Machine-learning estimates, not calculations

At the ML-predicted r2SCAN+rVV10 level, wurtzite-stannite Cu2HgSiSe4 (010)/cubic Si (111) shows a work of separation of 1.4 J/m².